Estimates for ideal, clean interfaces

the Pm-3m LaPb3(111)/I41/amd CaCrO4(100) interface was studied in ML-r2SCAN+rVV10 (remark: this method failed a lab check: work of separation), where its ideal work of separation (W_sep) equals 1.06 J m-2.
Within ML-r2SCAN+rVV10, the P-3m1 Pd3P2S8(0001)/I4/mcm KN3(100) interface is found to have an ideal work of separation (W_sep) of 0.15 J m-2.
Within ML-r2SCAN+rVV10, the Fd-3m ZnGa2O4(110)/I4/mmm K2UO4(001) interface is found to have an ideal work of separation (W_sep) of 0.81 J m-2.
the I4/mcm CoSn2(101)/P4/mmm BaNb4O6(100) interface was studied in ML-r2SCAN+rVV10, where its ideal work of separation (W_sep) equals 1.79 J m-2.
the Im-3m Cr(110)/I4/mmm Th2N2Te(103) interface was studied in ML-r2SCAN+rVV10 (remark: this method failed a lab check: work of separation), where its ideal work of separation (W_sep) equals 1.95 J m-2.
the Pm-3n V3Sb(110)/P-4m2 AlInP2(112) [zincblende (110)] interface was studied in ML-r2SCAN+rVV10 (remark: this method failed a lab check: work of separation), where its ideal work of separation (W_sep) equals 3.75 J m-2.
the I4/mmm In(101)/P3121 GaAsO4(0001) interface was studied in ML-r2SCAN+rVV10 (remark: this method failed a lab check: work of separation), where its ideal work of separation (W_sep) equals 1.23 J m-2.
Within ML-r2SCAN+rVV10, the I4/mcm Ta2Si(112)/P63/mmc Co(0001) interface is found to have an ideal work of separation (W_sep) of 4.56 J m-2.
the Pm-3m ThRh3(110)/Pm-3m K3AuO(110) interface was studied in ML-r2SCAN+rVV10 (remark: this method failed a lab check: work of separation), where its ideal work of separation (W_sep) equals 1.62 J m-2.
Within ML-r2SCAN+rVV10, an Ag(111) coating on diamond-type C(110) (remark: this method failed its lab check) is found to have a separation work of 1.99 J m-2.
Within ML-r2SCAN+rVV10, P63/mmc Ti(10-11) on I4/m Ti5Se4(110) is found to have an ideal work of separation (W_sep) of 2.7 J m-2.
the Im-3m Cr(110)/C2/m ZnV2O6(001) interface was studied in ML-r2SCAN+rVV10 (remark: this method failed a lab check: work of separation), where its ideal work of separation (W_sep) equals 3.17 J m-2.
Within ML-r2SCAN+rVV10, the Pm-3m MgAu(100)/Fm-3m Ir2P(110) interface is found to have an ideal work of separation (W_sep) of 3.05 J m-2.
Within ML-r2SCAN+rVV10, the Pnma PbCl2(100)/Fm-3m MgO(100) interface is found to have an ideal work of separation (W_sep) of 0.27 J m-2.
P6422 TaSi2(10-11) on Fm-3m LaSb(100) was studied in ML-r2SCAN+rVV10, where its ideal work of separation (W_sep) equals 1.63 J m-2.
a K(110) coating on KCl(001) was studied in ML-r2SCAN+rVV10 (remark: this method failed a lab check: a work of adhesion's change between two substrates), where its separation work equals 0.21 J m-2.
Within ML-r2SCAN+rVV10, Pm-3m Pd3Sn(110) on Cmce BaB2Se6(001) (remark: this method failed a lab check: work of separation) is found to have an ideal work of separation (W_sep) of 1.3 J m-2.
Within ML-r2SCAN+rVV10, the Fm-3m Pd(100)/F-43m GaAs(110) interface (remark: this method failed a lab check: work of separation) is found to have an ideal work of separation (W_sep) of 2.86 J m-2.
the Fm-3m Rh2P(111)/Fm-3m KBr(110) interface was studied in ML-r2SCAN+rVV10 (remark: this method failed a lab check: work of separation), where its ideal work of separation (W_sep) equals 0.54 J m-2.
the Pm-3m LiTl(110)/Fm-3m NdSb(100) interface was studied in ML-r2SCAN+rVV10, where its ideal work of separation (W_sep) equals 0.84 J m-2.
the P-3m1 HfTe2(0001)/P-3m1 Ag2F(10-10) interface was studied in ML-r2SCAN+rVV10, where its ideal work of separation (W_sep) equals 0.66 J m-2.
Within ML-r2SCAN+rVV10, Pm-3m LaPb3(100) on P4/nmm Ba2OTe(001) (remark: this method failed a lab check: work of separation) is found to have an ideal work of separation (W_sep) of 0.77 J m-2.
Within ML-r2SCAN+rVV10, the Fm-3m LuN(100)/P2/c MgWO4(110) interface is found to have an ideal work of separation (W_sep) of 1.01 J m-2.
Within ML-r2SCAN+rVV10, the P-6m2 NbN(10-12)/Fm-3m LaSe(100) interface is found to have an ideal work of separation (W_sep) of 2.83 J m-2.
Within ML-r2SCAN+rVV10, TiN(001) on HfSi2(111) (C49 structure) (remark: this method has passed no lab check, and failed one on pairs that react) is found to have a separation work of 1.56 J m-2.
Fm-3m PtSn2(111) on P63/mmc ZrNi3(0001) was studied in ML-r2SCAN+rVV10, where its ideal work of separation (W_sep) equals 2.37 J m-2.
Within ML-r2SCAN+rVV10, the Fd-3m Ge(110)/P63/mmc SrAgP(10-10) interface is found to have an ideal work of separation (W_sep) of 1.19 J m-2.
Within ML-r2SCAN+rVV10, the P63/mmc InGaO3(0001)/F-43m BeS(111)A interface is found to have an ideal work of separation (W_sep) of 2.26 J m-2.
the I-42m NiSi3P4(102)/Fd-3m Y2Ti2O7(110) interface was studied in ML-r2SCAN+rVV10, where its ideal work of separation (W_sep) equals 1.16 J m-2.
the Fddd TiGe2(001)/I-4 Ti3Ge(110) interface was studied in ML-r2SCAN+rVV10, where its ideal work of separation (W_sep) equals 3.15 J m-2.
Within ML-r2SCAN+rVV10, the P63/mmc Nb4AlC3(0001)/Pnma LaFeO3(110) interface (remark: this method failed a lab check: work of separation) is found to have an ideal work of separation (W_sep) of 2.21 J m-2.
Within ML-r2SCAN+rVV10, the Ibam Ba2ZnSb2(010)/Fm-3m MnS(100) interface is found to have an ideal work of separation (W_sep) of 0.69 J m-2.